Estimates from a network trained on simulations for possibly hypothetical materials (not first-principles results).

β-Al1.5In0.5O3/β-Al0.5Ga1.5O3, pseudomorphic on β-Al0.25Ga1.75O3(010) by an ML model of a dielectric-dependent hybrid+SOC (remark: this method failed a lab check) -> conduction-band edge of the second layer above that of the first layer -0.29 eV
BaSn0.5Ti0.5O3/NaSbO3 on K0.5Na0.5TaO3(001) by an ML model of a dielectric-dependent hybrid+SOC (remark: this method failed a lab check) -> conduction-band edge of the second layer above that of the first layer -2.54 eV